1. BaRuTaO<sub>6</sub> (P-1), T = 300 K: ML-DFT (r2SCAN) κ<sub>L</sub> (isotopically pure) 3.0 W m-1 K-1
2. AlCrSbO6 (P-42_1m, #113): ML-DFT (r2SCAN) modulus of elasticity in shear 124 GPa
3. Nb3Sc (Pm-3n): ML-DFT (r2SCAN) modulus of elasticity in shear 25 GPa
4. MoS<sub>2</sub> monolayer on a V(110) electrode: ML-r²SCAN+rVV10 with HSE06 band edges (remark: this method failed a lab check) electron Schottky barrier 0.9 eV
5. MnAuNbS<sub>4</sub>(011) surface (I222): ML-r²SCAN+rVV10 valence band maximum below the vacuum level 5.6 eV
6. amorphous Hf<sub>0.6</sub>Lu<sub>0.4</sub>O<sub>1.8</sub>/AlGaAs<sub>2</sub> gate stack: ML-r²SCAN with hybrid band edges (remark: a learned potential made the glass; this method failed a lab check) electron tunneling barrier 1.4 eV
7. Zr2Si on AlGaN2(10-10): ML-DFT (r2SCAN) interfacial energy 0.2 J/m²
8. Cs<sub>2</sub>K<sub>4</sub>InGa<sub>2</sub>H<sub>15</sub> (P-1), T = 300 K: ML-DFT (r2SCAN) κ<sub>L</sub> (isotopically pure) 0.7 W m-1 K-1